At the ML-r2SCAN+SOC level, NaMgAsO4 (No. 1) shows an Eg (r2SCAN+SOC) of 4.4 eV.

At the ML-r²SCAN level, beta-NaFeO2-type MgSnN2 (T = 300 K) shows a median phonon lifetime (heat-carrying modes) of 88 ps.

At the ML-r2SCAN shifted to the HSE06 gap level, BaAlCuS3 (No. 63) shows an estimated energy difference ΔE (absorption onset minus band gap) of 0.49 eV.

According to ML-HSE06, Ca6Mg5PuF24 (Fmmm) has an energy gain of the FM state over the most stable alternative spin configuration of -3 meV per magnetic atom.

At the ML-r²SCAN level, the (1 1 0) facet of Pr2MoO6 (No. 15) (remark: 4f levels left out) shows an estimated energy gap at the surface of 2.5 eV.

According to ML-HSE06, CdAl10O16 (Pmm2) has an estimated smallest valence-to-conduction band separation at the same k-point of 5.1 eV.

According to ML-r²SCAN, NaYCO4 (No. 62) has a 13 component of the elastic stiffness tensor in Voigt notation of 53 GPa.

According to ML-r²SCAN, CuGa (No. 63) has a S-wave velocity VS of 2.2 km s⁻¹.

According to ML-r²SCAN, RuIn2Si4 (No. 139) has a position of the lowest plasmon resonance of 16 eV.

At the ML-r²SCAN level, Nb9In4Cu3 (No. 164) shows an average acoustic velocity of 2.7 km s⁻¹.

At the ML-r²SCAN level, Zr5Ga (No. 189) shows a 633 nm reflectance of 61 %.

At the ML-r2SCAN+rVV10 level, CaLaCo2 (No. 160) shows a luminous transmittance T_lum for a 10 nm thin film of 27 %.